Estimated by a model fitted to DFT

Zr(0001) on Zr-ended CaZrO3(010) (orthorhombic perovskite structure) by ML-estimated r²SCAN+rVV10 (remark: this method failed a lab check: a work of adhesion's change between two substrates) → work of separation 2.13 J/m²
rhombohedral HgIn(11-20) with a hexagonal Nb<sub>5</sub>N<sub>6</sub>(0001) overlayer by ML-estimated r²SCAN+rVV10 → work of separation 1.88 J/m²
cubic ScSb(100) with a cubic ScAl<sub>3</sub>(111) overlayer by ML-estimated r²SCAN+rVV10 → work of separation 1.46 J/m²
rhombohedral SrZrN<sub>2</sub>(10-14) with a fluorite-type DyH<sub>2</sub>(110) overlayer by ML-estimated r²SCAN+rVV10 (remark: this method failed a lab check: work of separation) → work of separation 1.11 J/m²